Surrogate-model predictions

ML-predicted HSE06 run on 4H-SiC, Ca on C's site next to interstitial F finished: binding energy associated with Ca_C(+1) + F_i(+1) → Ca_C–F_i(+2) = 2.37 eV
surrogate HSE06 run on hexagonal La2O3 (P-3m1), Y replacing a La atom next to an extra, interstitial Ni atom finished: binding energy, neutral complex from neutral partners = 0.28 eV
ML-predicted r2SCAN run on WSe2, interstitially diffusing P carrying total charge 0, bulk 2H finished: migration energy = 1.07 eV
ML-predicted HSE06 run on α-Al2O3, F_O substitutional defect immediately neighbouring substitutional I on the O site (remark: shallow levels aren't counted) finished: (+2/0) level measured from the valence band maximum = 6.55 eV
estimated HSE06 run on CuAu-type InGaAs2, substitutional Hf on the Ga site immediately neighbouring substitutional Nb on the In site, an ordered alloy finished: neutral binding energy = 0.15 eV
ML-predicted HSE06 run on cubic InP (F-43m), Fe substituting for In and the Si_P substitutional defect on neighbouring sites (remark: shallow levels aren't counted) finished: transition level above valence band (0/-1) = 0.22 eV
ML-HSE06 run on 2H-AlN, B_Al-Li_i complex finished: pair binding energy (B_Al(0) + Li_i(+1) → B_Al–Li_i(+1)) = 0.49 eV
ML-predicted HSE06 run on diamond cubic Si, Pd at a Si site next to Pd in place of one Si atom finished: pair binding energy (Pd_Si(0) + Pd_Si(+1) → Pd_Si–Pd_Si(+1)) = 1.19 eV
estimated HSE06 run on GaP, interstitially diffusing Sn in the +2 charge state, zinc-blende finished: kinetic barrier to long-range diffusion = 1.41 eV
estimated HSE06 run on wurtzite GaN, Nb replacing a Ga atom next to interstitial Li (remark: shallow levels aren't counted) finished: E_C − ε(+2/+1) = 1.07 eV
ML-estimated HSE06 run on quartz-type GeO2, As substituting for Ge and Y at a site normally held by Ge side by side (remark: shallow levels aren't counted) finished: location of ε(+2/+1) above the valence band edge = 0.59 eV
surrogate HSE06 run on monoclinic HfO2, Sc substituting for Hf paired with a N atom at an interstitial site finished: binding energy (Fermi level at the conduction band's bottom) = -0.44 eV
ML-HSE06 run on periclase (MgO), 1NN complex of Ga occupying one Mg site with an interstitial Cr atom (remark: shallow levels aren't counted) finished: +4/+3 ionization level above the VBM = 1.32 eV
estimated HSE06 run on orthorhombic Si2N2O, Ge_Si-Co_i complex finished: binding energy, neutral complex from neutral partners = 1 eV
ML-predicted r2SCAN run on ZrN, Pd(N) diffusing via V(N), rock-salt finished: activation energy for migration = 3.56 eV
surrogate r2SCAN run on SiGe (F-43m), Ag migration by the interstitial mechanism, ordered zinc-blende, charge 0 finished: migration energy = 0.45 eV
surrogate HSE06 run on Ga2O3 (C2/m), Ta hopping via vacancies, β-phase, on Ga's site, paired with a vacancy of Ga, charge -1 finished: kinetic barrier to long-range diffusion = 2.73 eV
ML-predicted HSE06 run on monoclinic ZrO2, complex of B replacing a Zr atom and a W atom occupying a Zr site finished: complex binding energy, B_Zr(-2) + W_Zr(-1) → B_Zr–W_Zr(-3) = 0.19 eV
ML-predicted HSE06 run on BAs, mobile interstitial Hf [+2], zinc-blende finished: migration enthalpy = 2.44 eV
ML-estimated r2SCAN run on Ir (Fm-3m), interstitial He, fcc finished: migration barrier = 0.37 eV
surrogate HSE06 run on HfZrO4 (Pc), Mn-on-Hf substitution in the first coordination shell of the F interstitial, an ordered alloy finished: reaction energy gain for Mn_Hf(-1) + F_i(-1) → Mn_Hf–F_i(-2) = 0.15 eV
ML-predicted r2SCAN run on TiO2 (P42/mnm), Mn in interstitial configuration, q = +1, rutile finished: kinetic barrier to long-range diffusion = 0.89 eV
ML-predicted HSE06 run on tetragonal SrTiO3, complex of a molybdenum atom occupying a titanium site and sodium substituting for strontium finished: reaction energy gain for Mo_Ti(+1) + Na_Sr(-1) → Mo_Ti–Na_Sr(0) = -0.02 eV
surrogate HSE06 run on rutile SnO2, interstitial Li next to interstitial Ni (remark: shallow levels aren't counted) finished: transition level above valence band (+2/+1) = 2.09 eV